Estimated by a model fitted to DFT

surrogate HSE06 gives one Sn atom in place of a host Hf atom with substitutional B on the Hf site as its nearest neighbour in monoclinic HfO2 a pair binding energy at total charge +2 of 0.4 eV.